Neural-network predictions for possibly hypothetical materials (not calculations):

formula; space group; system; theory; ionization potential (IP) [eV]
AlGe4As4; P21/c; (001) surface, from the bulk band edges; ML-r²SCAN; 4.99
CaN2Si (011); P212121, No. 19; from the bulk band edges; ML-HSE06; 4.37
BaF12Sb2 (10-3); P-1, No. 2; from the bulk band edges; ML-r2SCAN+rVV10; 10.83
Ag3As3Ca2K6P8 (001); Cmcm, No. 63; from the bulk band edges; ML-HSE06; 3.06
NaO2Sb (110); C2/c, No. 15; from the bulk band edges; ML-r²SCAN; 4.18
RbS2Sb (110); P21/c, No. 14; from the bulk band edges; ML-r2SCAN+rVV10; 4.44
BiCrO4Pb (101); Pnma, No. 62; from the bulk band edges; ML-r2SCAN+U; 4.58
BaZnOTe; R3m; (12-32) surface, from the bulk band edges; ML-HSE06; 4.81
O20Pb3Sn7 (101); Cmmm, No. 65; from the bulk band edges; ML-HSE06; 8.34
FPSrZn (102); P4/nmm, No. 129; from the bulk band edges; ML-r²SCAN; 3.75
AgAsS4Sn (130); Imma, No. 74; from the bulk band edges; ML-r²SCAN; 5.64
Mo2Nb2O14W (101); C2/c, No. 15; from the bulk band edges; ML-HSE06; 9.30
La2Se3 (103); Fddd, No. 70; from the bulk band edges; ML-r2SCAN+rVV10; 5.50
Rb2ZnSnO4; C2221; (110) surface, from the bulk band edges; ML-HSE06; 5.29
Gd2H2ICl3; P3m1; (10-12) surface, from the bulk band edges; ML-r2SCAN+rVV10; 6.45
AsCa4OSb (110); I4mm, No. 107; from the bulk band edges; ML-r²SCAN; 2.59